Surrogate-model predictions

ML-predicted HSE gives the aluminum-nickel pair (Al(W)–Ni(i)) in 2H-tungsten(IV) sulfide (remark: shallow levels aren't counted) a transition level above valence band (-1/-2) of 0.9 eV. estimated HSE predicts that Nb on Zn's site next to Sb on Zn's site in zinc-blende ZnSe (space group F-43m) (remark: shallow levels aren't counted) has a transition level above valence band (+2/+1) of 1.51 eV. ML-estimated HSE predicts that the arsenic-iron pair (As(Si)–Fe(i)) in diamond cubic elemental silicon (remark: shallow levels aren't counted) has a transition level above valence band (+2/+1) of 0.29 eV. ML-estimated HSE predicts that N on O's site next to interstitial F in β-Ga2O3 (space group C2/m) (remark: shallow levels aren't counted) has a transition level above valence band (+4/+2) of 0.93 eV. ML-HSE gives Cu on Hf's site next to interstitial vanadium (V, which isn't a vacancy) in monoclinic HfO2 (space group P21/c) (remark: shallow levels aren't counted) a transition level above valence band (+1/0) of 2.22 eV. surrogate HSE predicts that the carbon-tungsten pair (C(N)–W(Ga)) in α-gallium mononitride (remark: shallow levels aren't counted) has a transition level above valence band (+2/+1) of 1.9 eV. surrogate HSE gives the calcium-gallium pair (Ca(Hf)–Ga(Zr)) in HfZrO4 (hafnium zirconate) (space group #7) (chemically ordered alloy) (remark: shallow levels aren't counted) a transition level above valence band (+1/0) of 0.74 eV. surrogate HSE gives the germanium-sulfur pair (Ge(Al)–S(O)) in α-aluminum(III) oxide (space group #167) (remark: shallow levels aren't counted) a transition level above valence band (-1/-3) of 7.6 eV. ML-estimated HSE gives the iron-tungsten pair (Fe(Al)–W(Al)) in wurtzite aluminium nitride (remark: shallow levels aren't counted) a transition level above valence band (0/-1) of 4.34 eV. surrogate HSE predicts that interstitial Fe next to interstitial Fe in bixbyite In2O3 (space group Ia-3) (remark: shallow levels aren't counted) has a transition level above valence band (+3/+2) of 1.37 eV. ML-predicted HSE predicts that P on O's site next to interstitial Li in α-quartz SiO2 (space group P3221) (remark: shallow levels aren't counted) has a transition level above valence band (0/-2) of 7.44 eV. ML-predicted HSE gives the carbon-tin pair (C(N)–Sn(Si)) in Si2N2O (disilicon dinitride oxide) (space group #36) (remark: shallow levels aren't counted) a transition level above valence band (+1/0) of 0.39 eV. ML-estimated HSE gives Sn on B's site next to Sn on B's site in BN (space group F-43m) (remark: shallow levels aren't counted) a transition level above valence band (+2/0) of 4.15 eV. surrogate HSE gives the titanium-carbon pair (Ti(Si)–C(i)) in 4H-carborundum (remark: shallow levels aren't counted) a transition level above valence band (-1/-2) of 2.74 eV. ML-predicted HSE predicts that the hafnium-lanthanum pair (Hf(Zr)–La(Zr)) in ZrSiO4 (zirconium(IV) silicate) (space group #141) (remark: shallow levels aren't counted) has a transition level above valence band (+1/0) of 0.16 eV. ML-estimated HSE gives Mn on Zr's site next to interstitial O in monoclinic ZrO2 (space group P21/c) (remark: shallow levels aren't counted) a transition level above valence band (-1/-3) of 2.67 eV. estimated HSE predicts that the phosphorus-tellurium pair (P(C)–Te(C)) in cubic diamond (carbon) (remark: shallow levels aren't counted) has a transition level above valence band (+1/0) of 3.53 eV. surrogate HSE gives the scandium-oxygen pair (Sc(La)–O(i)) in hexagonal lanthanum sesquioxide (remark: shallow levels aren't counted) a transition level above valence band (0/-2) of 2.12 eV.